# Surrogate-model predictions

With ML-r2SCAN, we obtain for Ga<sub>3</sub>AuEu<sub>2</sub> (Cm, No. 8) a universal anisotropy index of 0.49. Calculations on Y<sub>3</sub>Ge<sub>3</sub>PtCuZn (P-6, No. 174) with ML-r2SCAN yield a universal anisotropy index of 0.239. Calculations on ZrSc<sub>2</sub>S (Cmcm, No. 63) with ML-r2SCAN yield a universal anisotropy index of 0.255. Calculations on SnBa<sub>3</sub>Te (Pnma, No. 62) with ML-r2SCAN yield a universal anisotropy index of 0.49.